Estimates, from a fitted model

For each compound: ML-estimated refractive index n; ML-estimated static dielectric constant ε_s; ML-estimated band gap [eV]; ML-estimated melting point [K]; ML-estimated bulk modulus [GPa]
TbIrO3 [Pnma]: 2.65 13.5 1.80 2100 211
NaCrSi0.9Ge1.1O6: 1.84 8.2 3.35 1700 126
BaH2C6SO4: 1.82 5.6 3.38 760 24.7
Pb0.96Si0.04F2: 1.82 37.1 5.54 990 58
La2BrCN2.76S0.24 [Cmmm]: 2.19 14.4 3.19 1500 69
Nd4Ti4Be6Si3O26: 2.00 16.7 3.73 1800 143
Cd(YH3)2Br2: 2.14 13.5 3.12 850 31.3
CoCS3: 2.70 9.4 2.04 920 43.3
SmInS3: 2.84 20.7 1.65 1400 78
CrZnCoO4 [Fd-3m, #227]: 2.30 11.4 2.01 1700 178
Ca3Fe2(OH)12: 1.76 13.2 2.99 870 63
CsFeTe3O8: 2.03 14.9 2.58 1100 38.4
Ba5La8Zn4O21: 2.07 27.6 4.73 2000 111
CsGe2F5: 1.59 13.4 5.15 560 16.4
NaCuBO3: 1.77 7.2 2.24 1200 59
Mn2EuNbO6: 2.31 27.1 2.02 1800 146
KDySi2O6: 1.63 7.9 6.56 1700 71
K9Sb3H2S10: 1.96 8.3 2.82 790 15.9
KNaS0.7Se0.3O4: 1.48 6.2 5.92 960 35.4
Cs2SnF6: 1.44 6.1 7.80 920 18.5
ZrTe2Br12 [R-3c, #167]: 2.30 8.5 2.42 550 10.7
Rb3Fe2F9: 1.51 7.6 3.73 950 32.4
KHgCl3(H2O)2: 1.64 7.3 4.18 470 16.8
Na3SbZn2O6: 1.82 11.4 3.70 1600 103
Mg0.91Fe0.09B2O4: 1.64 6.9 4.50 1500 168
Li2CaMo2O8: 1.80 7.5 4.01 1200 52
Sr2Lu2O5: 1.91 16.5 5.39 2400 116
Ba6Dy2Ti4S17: 2.80 36.6 0.96 1600 61
CuCr0.96Mg0.04O2: 2.48 9.1 3.14 2000 157
Ag3MnAsCO7: 1.93 10.1 2.43 1000 74
Ag6S2ClO8F: 1.82 9.3 3.15 870 59
Nd3AgBr10: 2.03 10.3 3.71 870 28.1